Estimates for ideal, clean interfaces

Calculations on a MgMoN$_{2}$(0001)/sodium bismuthate (0001) stack with estimated r2SCAN+rVV10 yield a work of separation per unit area of 3.98 J/m^2. With estimated r2SCAN+rVV10, we obtain for rhodium(001)/tantalum pentoxide (110) (remark: this method failed a lab check: a work of adhesion's change between two substrates) an interface separation energy of 1.52 J/m^2. With estimated r2SCAN+rVV10, we obtain for Fm-3m ScS(100) on Fd-3m SrPd2(100) a work of separation per unit area of 1.53 J/m^2. With estimated r2SCAN+rVV10, we obtain for a platinum(111)/Hf$_{3}$Ge$_{2}$(110) stack a work of separation per unit area of 5.25 J/m^2.